Surrogate-model predictions for materials that may not exist (not simulated directly):

When TiRh6Ge [P4/mmm] is calculated with ML-DFT (r2SCAN), the ρλ along the worst axis is 11.5 ×10⁻¹⁶ Ω m².
We ran ML-DFT (r2SCAN) on tetragonal CaZnRhSi2 [I-4m2] and found that its ρλ along the worst axis is 13.8 ×10⁻¹⁶ Ω m².
We ran ML-DFT (r2SCAN) on rhombohedral Ca3NiPt8 [R-3m] and found that its ρλ along the worst axis is 30.6 ×10⁻¹⁶ Ω m².
When monoclinic La6Ir3In [P2_1/m] is calculated with ML-DFT (r2SCAN), the ρλ along the worst axis is 53 ×10⁻¹⁶ Ω m².
When orthorhombic Y3Ni2Si2 [Pbcm] is calculated with ML-DFT (r2SCAN), the ρλ along the worst axis is 59 ×10⁻¹⁶ Ω m².
We ran ML-DFT (r2SCAN) on Zn8Ag2As [Imm2] and found that its ρλ along the worst axis is 20.7 ×10⁻¹⁶ Ω m².
We ran ML-DFT (r2SCAN) on hexagonal CeTiGe3 [P6_3/mmc] and found that its ρλ along the worst axis is 41.4 ×10⁻¹⁶ Ω m².
We ran ML-r2SCAN+rVV10 on Cu2Ge2Te3 [P21] and found that its ρλ along the worst axis is 542 ×10⁻¹⁶ Ω m².
We ran ML-DFT (r2SCAN) on tetragonal Ca2Pd4CuAl3 [P-4m2] and found that its ρλ along the worst axis is 19.0 ×10⁻¹⁶ Ω m².
We ran ML-DFT (r2SCAN) on tetragonal La2FeRhGe2 [P-4m2] and found that its ρλ along the worst axis is 54 ×10⁻¹⁶ Ω m².
We ran ML-DFT (r2SCAN) on tetragonal Tc2PaO6 [I4_1/amd] and found that its ρλ along the worst axis is 197 ×10⁻¹⁶ Ω m².
When orthorhombic Sr2Rh4Mn3 [Cmce] is calculated with ML-DFT (r2SCAN), the ρλ along the worst axis is 38.3 ×10⁻¹⁶ Ω m².
We ran ML-DFT (r2SCAN) on Cu4PdPtSe8 [C2/m] and found that its ρλ along the worst axis is 37.8 ×10⁻¹⁶ Ω m².
We ran ML-r2SCAN+rVV10 on trigonal GeSiSe3 [P-31m] and found that its ρλ along the worst axis is 49.4 ×10⁻¹⁶ Ω m².
When tetragonal Ba4AgGa3 [P4/mmm] is calculated with ML-DFT (r2SCAN), the ρλ along the worst axis is 39.4 ×10⁻¹⁶ Ω m².
We ran ML-DFT (r2SCAN) on hexagonal La2Ni6As7Pd6 [P-6] and found that its ρλ along the worst axis is 39.6 ×10⁻¹⁶ Ω m².
When tetragonal LiY5UMn4Os2 [P4/mmm] is calculated with ML-DFT (r2SCAN), the ρλ along the worst axis is 62 ×10⁻¹⁶ Ω m².
When triclinic Ti3Ga5Si2Ni2Ir3Pt3 [P1] is calculated with ML-DFT (r2SCAN), the ρλ along the worst axis is 78 ×10⁻¹⁶ Ω m².
When hexagonal W5Si3 [P6_3/mcm] is calculated with ML-DFT (r2SCAN), the ρλ along the worst axis is 18.4 ×10⁻¹⁶ Ω m².
We ran ML-DFT (r2SCAN) on rhombohedral Mg2Co2CuS8 [R-3m] and found that its ρλ along the worst axis is 51 ×10⁻¹⁶ Ω m².
When trigonal YIr2Al8 [P3_121] is calculated with ML-DFT (r2SCAN), the ρλ along the worst axis is 53 ×10⁻¹⁶ Ω m².
When tetragonal VAg5 [P4/mmm] is calculated with ML-DFT (r2SCAN), the ρλ along the worst axis is 20.5 ×10⁻¹⁶ Ω m².
When orthorhombic AuEu4 [Ccce] is calculated with ML-DFT (r2SCAN), the ρλ along the worst axis is 59 ×10⁻¹⁶ Ω m².
When orthorhombic Y3ZrZn2 [Cmmm] is calculated with ML-DFT (r2SCAN), the ρλ along the worst axis is 31.5 ×10⁻¹⁶ Ω m².